Machine-learning estimates, not calculations

hexagonal MoSe2(0001) covered by orthorhombic Cu2GeTe3(010); ML-predicted r2SCAN+rVV10 (remark: this method failed a lab check: work of separation); work of separation 0.28 J/m²
Pm-3m YbHg(111) on Pm-3m Pd3Sn(111); ML-predicted r2SCAN+rVV10; work of separation 2.27 J/m²
K(110) on CaWO4(112) (scheelite structure); ML-predicted r2SCAN+rVV10 (remark: this method failed a lab check: a work of adhesion's change between two substrates); work of separation 0.64 J/m²
cubic BeS(111)B covered by orthorhombic CaSO4(001); ML-predicted r2SCAN+rVV10; work of separation 0.6 J/m²
orthorhombic In4Se3(010) covered by tetragonal ThOS(001); ML-predicted r2SCAN+rVV10; work of separation 0.43 J/m²
tetragonal MgF2(100) covered by tetragonal TiGa3(101); ML-predicted r2SCAN+rVV10 (remark: this method failed a lab check: work of separation); work of separation 0.62 J/m²
bcc Na(110) covered by hcp Tl(10-10); ML-predicted r2SCAN+rVV10; work of separation 0.8 J/m²
Au(001) on SiC(11−20) (4H structure); ML-predicted r2SCAN+rVV10 (remark: this method failed its lab check); work of separation 2.33 J/m²
Fm-3m NdSe(100) on P63/mmc GaS(0001); ML-predicted r2SCAN+rVV10 (remark: this method failed a lab check: work of separation); work of separation 0.58 J/m²
orthorhombic AlInN2(010) [wurtzite (10-10)] covered by tetragonal BiOCl(001); ML-predicted r2SCAN+rVV10; work of separation 0.43 J/m²
cubic V3Si(110) covered by tetragonal MnIr(112); ML-predicted r2SCAN+rVV10; work of separation 5.49 J/m²
tetragonal Ba2SnO4(001) covered by hexagonal VB2(10-12); ML-predicted r2SCAN+rVV10 (remark: this method failed a lab check: work of separation); work of separation 1.36 J/m²
Fm-3m Ar(111) on R-3m RbTbSe2(0001); ML-predicted r2SCAN+rVV10; work of separation 0.08 J/m²
Fm-3m ZrN(100) on Pbcn BiVO4(010); ML-predicted r2SCAN+rVV10 (remark: this method failed a lab check: work of separation); work of separation 1.86 J/m²
tetragonal TiAlN2(001) [rock salt (100)] covered by bcc V(110); ML-predicted r2SCAN+rVV10; work of separation 4.05 J/m²
fcc Pd(111) covered by cubic TiRu(100); ML-predicted r2SCAN+rVV10; work of separation 5.4 J/m²